# Output of a DFT surrogate for real and hypothetical materials (not simulated directly)

Task: estimate the ML-HSE06 with spin-orbit coupling where it matters, over all directions result for Ge3 O1 S5 in Cm.
Answer: electron effective mass m* 0.52 mₑ

Q: What does ML-DFT-r2SCAN give for Al2 Fe1 In1 O6 in Pna21?
A: The electronic contribution to the dielectric constant from r2SCAN is 4.10.

Q: What does ML-DFT-PBEsol give for B1 C1 Mg2 in R3m?
A: The intrinsic resistivity at 300 K is 8.0 uOhm cm.

Q: What does ML-DFT-r2SCAN give for S4 Sn1 Ti1 in Cm?
A: The static dielectric constant κ is 37.7.

Q: What does ML-r2SCAN with hybrid band edges give for the GaN–TaO1.82N0.45 interface (remark: a learned potential made the glass; this method failed a lab check)?
A: The ΔEc (barrier for electrons) is 0.81 eV.

Task: estimate the ML-r2SCAN+rVV10 with HSE06 band edges result for BaTe (100)/CuAlTe2 (001).
Answer: valence band lineup (BaTe measured from CuAlTe2) 0.67 eV

Q: What does ML-DFT-r2SCAN give for melt-quenched amorphous silicon-antimony-selenium-sulfur (12 at.% Si, 32 at.% Sb, 51 at.% Se and 5 at.% S) (remark: a learned potential made the glass)?
A: The zero-frequency dielectric constant is 16.9.

Task: estimate the ML-DFT-HSE06 result for Cl6 Na1 U1 in P-31c.
Answer: estimated band gap Eg 3.38 eV

Q: What does ML-r2SCAN with HSE06 band edges give for a tellurium substitutional on selenium (TeSe) in Sc1 Se2 in C2/m (at the defect's most favorable μ limit) (remark: further charges may be stable)?
A: The defect formation energy at mid-gap is 0.53 eV.

Q: What does ML-DFT-r2SCAN give for Cu1 La1 S1 Te1 in P21/c?
A: The high-frequency dielectric constant is 11.0.

Task: estimate the ML-r2SCAN+rVV10 result for As1 La3 O2 in Immm.
Answer: bulk modulus K 99 GPa

Q: What does ML-r2SCAN+rVV10 give for Hf1 Pa1 Tc2 in Fm-3m?
A: The estimated band gap Eg is 0.00 eV.

Task: estimate the ML-DFT-r2SCAN result for Al3 Ni10 Pt1 Sr2 in P63mc.
Answer: estimated band gap Eg 0.00 eV

Task: estimate the ML-DFT-r2SCAN result for Ag2 Al2 Se3 Te1 in C2.
Answer: isotopically pure average lattice thermal conductivity at 300 K (r2SCAN, BTE) 0.74 W m⁻¹ K⁻¹

Q: What does ML-DFT-r2SCAN give for Cu1 La12 Na2 Te9 in Pmc21?
A: The shear modulus μ is 23.7 GPa.

Q: What does ML-DFT-r2SCAN give for a neutral O vacancy in SrSiO3 in Cmcm (O-rich)?
A: The E_form is 5.97 eV.

Q: What does ML-HSE06 with spin–orbit coupling give for the GaP–Al0.4375Ga0.5625As0.5625P0.4375 heterointerface (substrate: GaAs(001)) (remark: this method failed a lab check)?
A: The conduction band lineup (Al0.4375Ga0.5625As0.5625P0.4375 measured from GaP) is 0.15 eV.

Q: What does ML-DFT-r2SCAN give for the (110) surface of Y3Pd4Sn4 in Immm?
A: The WF is 3.74 eV.

Task: estimate the ML-r2SCAN+rVV10 result for the PdBi2/1L InSe junction.
Answer: unrelaxed work of adhesion 0.33 J m-2

Task: estimate the ML-DFT-r2SCAN result for the (103) surface of Ni15Te12Mn2As2 in I4/mmm.
Answer: ΔE_ads(CO) at the r²SCAN level -1.34 eV

Task: estimate the ML-HSE06 with spin–orbit coupling result for the Al0.6875Ga0.3125As0.875P0.125–Si0.1875Ge0.8125 heterointerface (substrate: Si0.75Ge0.25(001)) (remark: this method failed a lab check).
Answer: conduction band lineup (Si0.1875Ge0.8125 measured from Al0.6875Ga0.3125As0.875P0.125) 0.06 eV

Q: What does ML-r2SCAN with HSE06 band edges give for O on N's site in BaSiN2 in Cmce (in the growth that favours it most) (remark: further charges may be stable)?
A: The defect formation energy at mid-gap is 0.55 eV.

Task: estimate the ML-DFT-r2SCAN result for the a-SiO2/a-HfO2 interface with Yb–Y oxide interlayer (cation ratio 75:25) (remark: a learned potential made the glass; this method failed a lab check; the HfO2 is largely crystalline).
Answer: Vth shift -0.297 V

Task: estimate the ML-r2SCAN+rVV10 result for melt-quenched amorphous B21.8Si8.9Ti6.3O63 (remark: a learned potential made the glass).
Answer: energy of formation ΔEf -2.75 eV atom⁻¹